amorphous Au70Sc25Al5 oxynitride with 38% N | ML-r2SCAN (remark: a learned potential made the glass) | ΔE_f -1.42 eV per atom
amorphous Zr53Si32Hf8Y7 oxynitride with 16% N | ML-r2SCAN (remark: a learned potential made the glass) | DC dielectric constant 16.8
amorphous Al64Cu21Ta15 oxide | ML-r2SCAN (remark: a learned potential made the glass) | DC dielectric constant 11.1
Cs3BO3 (space group P63/m) | ML-HSE06 | predicted VBM–CBM gap 3.65 eV
KNaSeO3·3H2O (space group P31c) | ML-r2SCAN | static k value 5.42
Mg2(AsSe4)Cl (space group Pna21) | ML-r2SCAN | optical permittivity ε_opt 5.12
Ca2MoN3 (space group P3121), (11-20) surface, from the bulk band edges | ML-r2SCAN | valence band maximum below the vacuum level 2.35 eV
TaB/4H-SiC (000-1) metal-semiconductor junction | ML-r2SCAN | energy per unit interface area 3.03 J/m²
trigonal Pr2O2Se (0001) covered by rhombohedral CaMgC2O6 (10-11) | ML-r²SCAN+rVV10 with HSE06 band edges (remark: 4f levels left out) | band offset VBM(film) − VBM(substrate) -3.01 eV
CeZnFe (space group P63mc), (10-10) surface | ML-r2SCAN | γ_surf 1.18 J/m²
amorphous lanthanum titanium oxide (Ti/(La+Ti) = 0.5) | ML-r2SCAN (remark: a learned potential made the glass) | ΔE_f -3.26 eV per atom
Pt host with Hg solute at T = 900 K | ML-r2SCAN | segregation free energy at grain boundaries (ΔF_seg) -0.31 eV
amorphous aluminum niobium silicon oxide (Nb/(Al+Nb+Si) = 0.29, Si/(Al+Nb+Si) = 0.26) | ML-r²SCAN with HSE06's shift (remark: a learned potential made the glass; this method failed a lab check) | predicted Tauc gap 4.54 eV
arsenic(III) sulfide (As2S3) (space group P-1), N atom occupying an As lattice site (NAs) | ML-HSE06 (remark: further charges may be stable) | (-/0) CTL above the VBM 1.83 eV
RbLiY2O4 (space group Cmcm) | ML-r²SCAN, quasi-harmonic to first order | r2SCAN-calculated average linear thermal expansivity at T = 300 K 12.5 ppm/°C
MgTa8O20 (space group Pm) | ML-r²SCAN+U+rVV10 | bulk elastic modulus 185 GPa